Values estimated by a neural network for real and hypothetical materials (not calculations).

crystal & functional & remark & result \\
\hline
GaSb/In0.5625Ga0.4375As on InP(110) & ML-HSE06 with spin–orbit coupling & this method failed a lab check & conduction band discontinuity ΔEc (positive if higher in In0.5625Ga0.4375As) -0.71 eV \\
AlAs0.875Sb0.125/Al0.4375Ga0.5625As on GaAs(001) & ML-HSE06 with spin–orbit coupling & this method failed a lab check & conduction band discontinuity ΔEc (positive if higher in Al0.4375Ga0.5625As) 0.32 eV \\
interface of Al0.4375Ga0.5625As0.4375P0.5625 with GaAs, (110) orientation, at the in-plane lattice constant of GaAs0.5P0.5 & ML-HSE06 with spin–orbit coupling & this method failed a lab check & conduction band discontinuity ΔEc (positive if higher in GaAs) -0.02 eV \\
interface of AlAsP (93.75% P) with GaAs, (110) orientation, at the in-plane lattice constant of Al0.8125Ga0.1875P & ML-HSE06 with spin–orbit coupling & this method failed a lab check & conduction band discontinuity ΔEc (positive if higher in GaAs) 0.39 eV \\
In0.9375Ga0.0625P/In0.125Ga0.875As on GaAs(001) & ML-HSE06 with spin–orbit coupling & this method failed a lab check & conduction band discontinuity ΔEc (positive if higher in In0.125Ga0.875As) 0.00 eV \\
GaP/MgS0.875Te0.125 on GaAs(001) & ML-HSE06 with spin–orbit coupling & this method failed a lab check & conduction band discontinuity ΔEc (positive if higher in MgS0.875Te0.125) 0.44 eV \\
interface of InAlAs (62.5% In) with InAlAs (18.75% In), (001) orientation, at the in-plane lattice constant of InP & ML-HSE06 with spin–orbit coupling & this method failed a lab check & conduction band discontinuity ΔEc (positive if higher in In0.1875Al0.8125As) 0.42 eV \\
interface of Si0.40625Ge0.53125Sn0.0625 with Ge, (001) orientation, at the in-plane lattice constant of GaAs & ML-HSE06 with spin–orbit coupling & this method failed a lab check & conduction band discontinuity ΔEc (positive if higher in Ge) 0.10 eV \\
interface of In0.5Ga0.5As0.875Sb0.125 with InAlAs (6.25% In), (001) orientation, at the in-plane lattice constant of InAs0.6875P0.3125 & ML-HSE06 with spin–orbit coupling & this method failed a lab check & conduction band discontinuity ΔEc (positive if higher in In0.0625Al0.9375As) 0.72 eV \\
interface of In0.4375Al0.5Ga0.0625As with Al0.125Ga0.875As0.4375Sb0.5625, (001) orientation, at the in-plane lattice constant of InP & ML-HSE06 with spin–orbit coupling & this method failed a lab check & conduction band discontinuity ΔEc (positive if higher in Al0.125Ga0.875As0.4375Sb0.5625) 0.13 eV \\
ZnS0.375Se0.1875Te0.4375/GaAs on GaAs(001) & ML-HSE06 with spin–orbit coupling & this method failed a lab check & conduction band discontinuity ΔEc (positive if higher in GaAs) -0.38 eV \\
interface of ZnCdTe (6.25% Zn) with CdTe, (110) orientation, at the in-plane lattice constant of CdTe & ML-HSE06 with spin–orbit coupling & this method failed a lab check & conduction band discontinuity ΔEc (positive if higher in CdTe) 0.00 eV \\
interface of In0.6875Ga0.3125As0.75P0.25 with In0.1875Al0.75Ga0.0625As0.8125Sb0.1875, (001) orientation, at the in-plane lattice constant of InP & ML-HSE06 with spin–orbit coupling & this method failed a lab check & conduction band discontinuity ΔEc (positive if higher in In0.1875Al0.75Ga0.0625As0.8125Sb0.1875) 0.86 eV \\
interface of In0.125Al0.125Ga0.75As0.4375Sb0.5625 with InAlP (50% In), (001) orientation, at the in-plane lattice constant of GaAs & ML-HSE06 with spin–orbit coupling & this method failed a lab check & conduction band discontinuity ΔEc (positive if higher in In0.5Al0.5P) -0.05 eV \\
interface of AlGaSb (12.5% Al) with InGaAs (62.5% In), (001) orientation, at the in-plane lattice constant of InP & ML-HSE06 with spin–orbit coupling & this method failed a lab check & conduction band discontinuity ΔEc (positive if higher in In0.625Ga0.375As) -0.96 eV \\
interface of In0.6875Al0.0625Ga0.25As with Al0.75Ga0.25As0.5Sb0.5, (110) orientation, at the in-plane lattice constant of InP & ML-HSE06 with spin–orbit coupling & this method failed a lab check & conduction band discontinuity ΔEc (positive if higher in Al0.75Ga0.25As0.5Sb0.5) 0.94 eV \\
interface of AlGaSb (87.5% Al) with AlAs0.125P0.25Sb0.625, (001) orientation, at the in-plane lattice constant of In0.875Al0.125As & ML-HSE06 with spin–orbit coupling & this method failed a lab check & conduction band discontinuity ΔEc (positive if higher in AlAs0.125P0.25Sb0.625) -0.31 eV \\
interface of HgMgTe (50% Hg) with CdSTe (81.25% Te), (001) orientation, at the in-plane lattice constant of CdTe & ML-HSE06 with spin–orbit coupling & this method failed a lab check & conduction band discontinuity ΔEc (positive if higher in CdS0.1875Te0.8125) -0.05 eV \\
interface of Cd0.25Mg0.75S0.625Se0.375 with InAs, (001) orientation, at the in-plane lattice constant of InP & ML-HSE06 with spin–orbit coupling & this method failed a lab check & conduction band discontinuity ΔEc (positive if higher in InAs) -0.98 eV \\
interface of AlAs with AlInAs (18.75% Al), (110) orientation, at the in-plane lattice constant of GaSb & ML-HSE06 with spin–orbit coupling & this method failed a lab check & conduction band discontinuity ΔEc (positive if higher in Al0.1875In0.8125As) -0.56 eV \\
interface of In0.5Ga0.5As0.75P0.25 with In0.6875Al0.3125As0.125P0.875, (001) orientation, at the in-plane lattice constant of InP & ML-HSE06 with spin–orbit coupling & this method failed a lab check & conduction band discontinuity ΔEc (positive if higher in In0.6875Al0.3125As0.125P0.875) 0.52 eV \\
interface of SiGe (21.875% Ge) with SiGe (90.625% Ge), (001) orientation, at the in-plane lattice constant of GaAs & ML-HSE06 with spin–orbit coupling & this method failed a lab check & conduction band discontinuity ΔEc (positive if higher in Si0.09375Ge0.90625) 0.56 eV \\
interface of In0.1875Ga0.8125As0.6875Sb0.3125 with Al0.875Ga0.125As0.6875Sb0.3125, (110) orientation, at the in-plane lattice constant of In0.9375Ga0.0625P & ML-HSE06 with spin–orbit coupling & this method failed a lab check & conduction band discontinuity ΔEc (positive if higher in Al0.875Ga0.125As0.6875Sb0.3125) 0.59 eV \\
interface of GaAsP (81.25% P) with InGaP (25% In), (001) orientation, at the in-plane lattice constant of AlAs0.875Sb0.125 & ML-HSE06 with spin–orbit coupling & this method failed a lab check & conduction band discontinuity ΔEc (positive if higher in In0.25Ga0.75P) 0.15 eV \\